In place of calculations or measurements, all entries below give a machine-learned model's estimate of what the named method would yield. Some random noise has been added.

The surrogate r2SCAN+rVV10 functional places the impurity-modified work of separation for the Pd(001)/tungsten carbide-type MoC(10-10) junction incorporating N at a dose of 6.8e14 cm^-2 (remark: this method has passed no lab check, and failed one on pairs that react) at 3.1 J/m².
With exchange and correlation described by surrogate r2SCAN+rVV10, the relaxed adhesion energy (work per area to split the interface, minimized over which surface keeps the impurity) for a layer of Pd(001) on a substrate of wolframite-type InTaO4(-111) with 9.8e14 Cl atoms per square centimetre sandwiched between them (remark: this method failed a lab check: a work of adhesion's change between two substrates) is 0.31 J/m2.
The relaxed work of adhesion that surrogate r2SCAN+rVV10 assigns to Al(001) deposited over 9.6e14 atoms/cm² of O on TaSi2(11-21) (C40 structure) (remark: this method has passed no lab check, and failed one on pairs that react) is 0.9 J/m2.
The surrogate r2SCAN value of the relaxed work of separation (impurity left on the energetically preferred surface) for Fe(110) on Al-ended γ-LiAlO2-type LiAlO2(101) with 12.0 atoms/nm² of O between them (remark: not checked against measurements) is 0.8 J/m2.
The short answer is that the surrogate r2SCAN+rVV10 relaxed separation work (lower of the values for leaving the impurity on the film or on the substrate) for Ti(0001)/rock salt-type ScN(001) with N at a dose of 4.0e14 cm^-2 between film and substrate (remark: this method failed its lab check) is 2.99 J/m².
In this work, the work of separation after relaxation for Ti(0001) bonded to ZnF2(100) (rutile structure) with 6.8 atoms/nm² of Zr in between (remark: this method has passed no lab check, and failed one on pairs that react) at the surrogate r2SCAN+rVV10 level is 2.5 J/m2.
Q: What is the surrogate r2SCAN+rVV10 relaxed interfacial work of separation for Cu(001)/SiC(11-20) (4H structure) with 6.5 atoms/nm² of Mn between film and substrate (remark: this method failed its lab check)? A: 3.0 J/m2.
Evaluating the relaxed work of separation (cost per unit area of detaching the film, with the impurity on the more favourable face) for the W(110)/TaN(110) (rock salt structure) interface after the addition of P at a coverage of 1/4 ML (remark: this method has passed no lab check, and failed one on pairs that react) with surrogate r2SCAN+rVV10 gives 3.27 J/m2.
For an interface holding S at 11.2 atoms per nm² between Sn(100) and 4H-type SiC(11-20) (remark: this method failed its lab check), surrogate r2SCAN+rVV10 gives the work of adhesion (energy per area to part the interface into relaxed surfaces, leaving the impurity where the energy is lower) as 0.8 J/m2.
